Predictions of a model fitted to DFT for real and hypothetical materials:

Y₁₂Ir₆Tl (Im3̄, #204), (2 1 1) slab / ML-r²SCAN / surface energy σ 1.24 J m-2
ZnIn₂Ga₉ (P4/mmm, #123) / ML-r²SCAN / ωp 9.09 eV